Estimated by a model fitted to DFT

surrogate r2SCAN+rVV10 gives Pbam Y4C5(010) on Pnma NiGe(011) a work of separation per unit area of 2.44 J/m2.

surrogate r2SCAN+rVV10 gives HfW2(100) deposited on Ir2Si(010) a work of separation per unit area of 5.44 J/m2.

surrogate r2SCAN+rVV10 gives CuPd(110) on SiO2(110) (rutile structure) (remark: this method failed a lab check: a work of adhesion's change between two substrates) an interface separation energy of 0.81 J/m2.

surrogate r2SCAN+rVV10 gives Rh(001) on Y-ended YB2(0001) (aluminium diboride structure) (remark: this method has passed no lab check, and failed one on pairs that react) an interface separation energy of 4.73 J/m2.

surrogate r2SCAN+rVV10 gives ScGe(111) deposited on CuAl(11-2) a work of separation per unit area of 2.18 J/m2.

surrogate r2SCAN+rVV10 gives ZrSi(111) deposited on Ti2AlC(0001) a work of separation per unit area of 3.75 J/m2.

surrogate r2SCAN+rVV10 predicts that β-silicon nitride-structured Si3N4(10−10) with a La(001) overlayer (remark: this method failed its lab check) has an interface separation energy of 2.24 J/m2.

surrogate r2SCAN+rVV10 predicts that YB4(100) deposited on ScTaO4(010) (remark: this method failed a lab check: work of separation) has a work of separation per unit area of 1.3 J/m2.

surrogate r2SCAN+rVV10 predicts that YbPd(111) deposited on MgAu(100) has a work of separation per unit area of 2.61 J/m2.

surrogate r2SCAN+rVV10 predicts that VIr3(100) deposited on Ca3WO6(001) (remark: this method failed a lab check: work of separation) has a work of separation per unit area of 2 J/m2.

surrogate r2SCAN+rVV10 predicts that P-6m2 NbN(10-10) on Fd-3m Ge(111) (remark: this method failed a lab check: work of separation) has a work of separation per unit area of 1.44 J/m2.

surrogate r2SCAN+rVV10 predicts that SrSn(010) deposited on NdMg2(111) has a work of separation per unit area of 1 J/m2.

surrogate r2SCAN+rVV10 predicts that YCu5(0001) deposited on Ho(0001) has a work of separation per unit area of 3.3 J/m2.

surrogate r2SCAN+rVV10 predicts that Immm Nb3B4(001) on F-43m ErAuSn(110) (remark: this method failed a lab check: work of separation) has a work of separation per unit area of 3.08 J/m2.

surrogate r2SCAN+rVV10 gives NdTe(100) deposited on CoPt(101) a work of separation per unit area of 2.27 J/m2.

surrogate r2SCAN+rVV10 predicts that Ti-ended Ti3SiC2(0001) with a Hf(0001) overlayer (remark: this method has passed no lab check, and failed one on pairs that react) has an interface separation energy of 4.08 J/m2.

surrogate r2SCAN+rVV10 gives ferroelectric orthorhombic HfO2(210) deposited on MgNb2O6(100) a work of separation per unit area of 2.23 J/m2.

surrogate r2SCAN+rVV10 predicts that Pm-3m PrCd(110) on R-3m Bi2Te2Se(0001) (remark: this method failed a lab check: work of separation) has a work of separation per unit area of 1.09 J/m2.

surrogate r2SCAN+rVV10 predicts that NbSi2(10-11) deposited on Pb(100) has a work of separation per unit area of 1.53 J/m2.

surrogate r2SCAN+rVV10 gives Ru(0001) deposited on LiCoO2(0001) (remark: this method failed a lab check: work of separation) a work of separation per unit area of 0.99 J/m2.

surrogate r2SCAN+rVV10 gives ScPt3(111) deposited on WC(10-10) a work of separation per unit area of 3.98 J/m2.

surrogate r2SCAN+rVV10 predicts that Pm-3m ZrRh3(111) on Ccce AuSn4(010) has a work of separation per unit area of 2.77 J/m2.

surrogate r2SCAN+rVV10 predicts that LaScO3(111) deposited on Ag3AsS4(010) has a work of separation per unit area of 0.66 J/m2.

surrogate r2SCAN+rVV10 gives rhombohedral BaTiO3(11-20) deposited on AlF3(10-14) a work of separation per unit area of 1.49 J/m2.